Machine-learning estimates, not calculations

formula  method  work per unit area to separate the interface into two free surfaces [J/m^2]
Cmcm NiB(110) on Pm-3n Mo3Si(110)  surrogate r²SCAN+rVV10  5.84